Surrogate-model predictions for known or invented materials

crystal; symmetry; functional; remark; estimated band gap [eV]
KAsO2; Pbcm; ML-HSE06; -; 5.04
zinc indium telluride ZnInTe2; I-42d, no. 122; ML-HSE06; -; 0.00
calcium nickel nitride Ca2NiN2; C2/m, no. 12; ML-HSE06; -; 1.56
Cs2TlGeS4; Fddd; ML-HSE06; -; 1.36
lithium silver vanadium selenide Li2AgVSe4; P-42m, no. 111; ML-HSE06; -; 1.96
potassium zinc iodide KZnI3; C2/m, no. 12; ML-HSE06; -; 4.11
scandium aluminum telluride ScAl3Te6; P-31c, no. 163; ML-HSE06; -; 2.05
MgGaF5; P-1; ML-HSE06; -; 8.12
Ca4PdZr4Si7O28; Pm, no. 6; ML-HSE06; -; 2.82
bismuth rhodium ruthenium oxide BiRhRuO6; P-31m, no. 162; ML-HSE06; -; 0.00
Cs2Se2O7; Fdd2; ML-GW (G0W0 from r2SCAN); -; 7.41
PrAuTe2; Pbcm; ML-HSE06; 4f levels left out; 1.00
β-BaMo2TeO9; -; ML-GW (G0W0 from r2SCAN); -; 4.92
Ca2Ga4Ge2SeO11; P2, no. 3; an ML model of an optimally tuned hybrid with spin-orbit coupling; -; 4.76
Y6Sc2TeSe3S4; Fdd2, no. 43; ML-HSE06; -; 0.00
yttrium copper gold germanide YCuAuGe2; I-4m2, no. 119; ML-HSE06; -; 0.00
Si2BP; I-42d, no. 122; ML-GW (G0W0 from r2SCAN); -; 1.08
intermetallic ScPt2PdSn2; P-3m1, no. 164; ML-HSE06; -; 0.00
lithium ditungstate; Cmc21, no. 36; ML-G0W0 with spin-orbit coupling; -; 4.26
Hf4AgN2; Cmcm; ML-HSE06; -; 0.00
Ag2HgGeS4; Pmn21, no. 31; ML-GW (G0W0 from r2SCAN); -; 1.25
barium scandium chloride Ba2ScCl7; Cm, no. 8; ML-HSE06; -; 5.07
FrScS2; P-3m1; ML-HSE06; -; 2.51
Gd2Te3; Ia-3; ML-HSE06; -; 1.78
B8SbAs5N2; Pm, no. 6; ML-HSE06; -; 1.17
Tl2PuO6; P321; ML-HSE06; -; 2.12
monoclinic lithium boron nitride; -; ML-HSE06; -; 4.74
Ga4SnSeS3; Ima2, no. 46; ML-HSE06; -; 2.17
CsH2S2O; P21/m, no. 11; ML-GW (G0W0 from r2SCAN); -; 5.44
lithium lead vanadium oxide LiPbVO4; P21/m, no. 11; ML-HSE06; -; 4.34
manganese gallium oxide MnGa3O6; P1, no. 1; ML-HSE06; -; 2.75
CaPbC8O8; Aea2, no. 41; ML-HSE06 with spin-orbit coupling; -; 3.77